# Neural-network predictions for materials that may not exist

According to ML-DFT-r2SCAN, Mg5Hf7Ti2N14 (C2/m) has a bulk modulus K of 227 GPa.

According to ML-DFT-r2SCAN, an AuAl4(123) slab (I4/m) has a work function φ of 4.24 eV.

At the ML-BEEF-vdW, on RPBE's structures level, a W12Si5(111) slab (Cmmm) shows a CO adsorption energy (BEEF-vdW) of -1.99 eV.

According to ML-DFT-r2SCAN, Nb2Mn3Cu (R-3m) has an ωp of 1.92 eV.